Surrogate-model predictions

Formula & Functional & Remark & Separation work [J m⁻²] \\
\hline
LiZn(111) covered by Hf$_{3}$Te$_{2}$(001) & surrogate r²SCAN+rVV10 & - & 0.68 \\
P(010) covered by Ta$_{2}$AlC(0001) & surrogate r²SCAN+rVV10 & this method failed a lab check: work of separation & 3.07 \\